Estimates from a network trained on simulations for materials that may not exist (not first-principles results).

- non-crystalline gallium aluminum magnesium oxynitride (Al/(Ga+Al+Mg) = 0.27, Mg/(Ga+Al+Mg) = 0.23, N/(N+O) = 0.34): ML-r2SCAN (remark: a learned potential made the glass) estimated bandgap with tail states 2.50 eV
- LaNi7 (space group P63/mmc): ML-r2SCAN shear modulus of elasticity 67 GPa
- Ca<sub>2</sub>Cu<sub>2</sub>Ag (space group C2/c), Ag–Cu exchange defect, charge: 0: ML-r2SCAN close anti-site pair energy 0.09 eV
- Cd<sub>2</sub>AlS<sub>4</sub>(-113) (space group P-1), from the bulk band edges: ML-r2SCAN+rVV10 ionization potential 6.16 eV
- InAlAs<sub>2</sub>(001) contacted by ScSn<sub>2</sub>: ML-r2SCAN interfacial energy γ -0.04 J m-2
- 4H-SiC(000-1) contacted by LaZn: ML-r2SCAN with HSE06 band edges (remark: this method failed a lab check) E<sub>c</sub> − E<sub>F</sub> at the interface 2.25 eV
- Cs<sub>2</sub>TlLiF<sub>6</sub> (space group I4/mmm): ML-r2SCAN+U and HSE06 high-frequency relative permittivity 2.39
- YPd<sub>8</sub>(301) (space group I4/mmm): ML-r2SCAN work function Φ 4.62 eV
- Ca<sub>8</sub>Ir<sub>2</sub>Ag(20-1) (space group Cm): ML-r2SCAN work function Φ 2.78 eV
- NbGa<sub>3</sub>B<sub>2</sub> (space group C2): ML-r2SCAN ΔE<sub>f</sub> -0.26 eV atom⁻¹
- Hg<sub>2</sub>YSeO<sub>2</sub> (space group C2/m): ML-r2SCAN bulk elastic modulus 55 GPa
- Mn<sub>3</sub>Fe(0001) (space group R-3m): ML-r2SCAN surface energy 1.96 J m-2
- HoGaB<sub>14</sub> (space group P1), point defect Vac<sub>Ga</sub>: ML-HSE06 (remark: further charges may be stable; 4f levels left out) (0/−) charge transition level above the VBM 0.58 eV
- stannite Ag<sub>2</sub>ZnSnS<sub>4</sub>(001)/orthorhombic SrCaSn(001) interface, lattice match 2: ML-r2SCAN+rVV10 (remark: this method failed a lab check) ideal work of separation 1.46 J m-2
- CsSr<sub>2</sub>GeO<sub>4</sub>F(011) (space group P2<sub>1</sub>2<sub>1</sub>2): ML-r2SCAN surface energy 0.67 J m-2
- non-crystalline P<sub>0.47</sub>Ga<sub>0.32</sub>In<sub>0.11</sub>Al<sub>0.1</sub>O<sub>1.97</sub>: ML-r2SCAN+rVV10 (remark: a learned potential made the glass) Young's modulus 66 GPa
- BaTe(PO<sub>4</sub>)<sub>2</sub> (space group C2/m): ML-HSE06 estimated VBM–CBM gap 4.05 eV
- Fd-3m LaPt2(100) on P-1 HfZrO4(110) [baddeleyite (110)]: ML-r2SCAN+rVV10 (remark: this method failed a lab check) ideal work of separation 1.95 J m-2
- Hf<sub>12</sub>H<sub>14</sub>ClNO<sub>2</sub>Se (space group P-1): ML-r2SCAN+rVV10 ΔE<sub>f</sub> -0.98 eV atom⁻¹
- In<sub>2</sub>Au<sub>5</sub> (space group C2/m): ML-r2SCAN estimated VBM–CBM gap 0.00 eV
- interface of Ga<sub>0.375</sub>Al<sub>0.625</sub>As with Hg<sub>0.1875</sub>Zn<sub>0.8125</sub>S<sub>0.8125</sub>Te<sub>0.1875</sub>, strained to Al<sub>0.1875</sub>Ga<sub>0.8125</sub>P (001): ML-HSE06 with spin–orbit coupling (remark: this method failed a lab check) valence-band offset (first layer minus the second layer) 0.56 eV
- RuAl(110) contact to monolayer SnO: ML-r2SCAN+rVV10 rigid work of separation 2.01 J m-2
- NaYb2Sb2 (space group P4/nmm), neutral Yb vacancy, Yb-rich: ML-r2SCAN+rVV10 energy of formation 2.78 eV
- EuHF (space group P4/nmm), at 300 K: ML-r2SCAN k<sub>L</sub> (no isotope scattering) 5.4 W/(m K)